Surrogate-model predictions

formula, method, remark, interfacial work of separation [J m-2]
film of body-centered tetragonal In(110) on tetragonal WSi2(101), ML-r2SCAN+rVV10, -, 1.6
Mo-ended Mo2B(001) (CuAl2 structure) covered by Au(001), ML-r2SCAN+rVV10, "this method has passed no lab check, and failed one on pairs that react", 3.8